Estimates for ideal, clean interfaces

We ran ML-estimated r2SCAN+rVV10 on cuprous oxide (111)/lithium peroxide (0001) and found that its W_sep is 1.17 J/m2.

When Nb3Au(111)/SrZn2P2(0001) is calculated with ML-estimated r2SCAN+rVV10 (remark: this method failed a lab check: work of separation), the W_sep is 2.91 J/m2.

We ran ML-estimated r2SCAN+rVV10 on Fd-3m YNi2(100) on P6/mmm NbAu2(11-20) and found that its W_sep is 3.58 J/m2.

We ran ML-estimated r2SCAN+rVV10 on neodymium aluminate (10-14)/lithium triborate (100) and found that its W_sep is 1.92 J/m2.

When yttrium dodecaboride (100)/cesium hexachlorostannate (100) is calculated with ML-estimated r2SCAN+rVV10 (remark: this method failed a lab check: work of separation), the W_sep is 0.28 J/m2.

When TiRu(100)/thallium hexachloroplatinate (100) is calculated with ML-estimated r2SCAN+rVV10 (remark: this method failed a lab check: work of separation), the W_sep is 2.65 J/m2.

We ran ML-estimated r2SCAN+rVV10 on ThGe(100)/AuSn(10-10) and found that its W_sep is 1.57 J/m2.

We ran ML-estimated r2SCAN+rVV10 on diplatinum silicide (100)/PtCoO2(0001) and found that its W_sep is 4.73 J/m2.

When Mn2Au(103)/Cu3Al(001) is calculated with ML-estimated r2SCAN+rVV10, the W_sep is 2.75 J/m2.

When Ima2 Ba2In2O5(100) on P212121 As2O5(100) is calculated with ML-estimated r2SCAN+rVV10, the W_sep is 2.37 J/m2.

When AuZn(100)/hafnium dihydride (112) is calculated with ML-estimated r2SCAN+rVV10, the W_sep is 2.57 J/m2.

We ran ML-estimated r2SCAN+rVV10 on titanium trialuminide (101)/potassium trisulfide (110) (remark: this method failed a lab check: work of separation) and found that its W_sep is 1.33 J/m2.

We ran ML-estimated r2SCAN+rVV10 on Si3Ge(210) [diamond structure (310)]/magnesium hydride (101) and found that its W_sep is 1.38 J/m2.

We ran ML-estimated r2SCAN+rVV10 on tetragonal barium titanate (110)/lithium cobalt oxide (10-14) and found that its W_sep is 1.19 J/m2.

We ran ML-estimated r2SCAN+rVV10 on P63/mmc NbSe2(0001) on Fm-3m CsF(100) (remark: this method failed a lab check: work of separation) and found that its W_sep is 0.3 J/m2.

When titanium disilicide (010) (Fddd)/ruthenium aluminide (111) is calculated with ML-estimated r2SCAN+rVV10, the W_sep is 5.17 J/m2.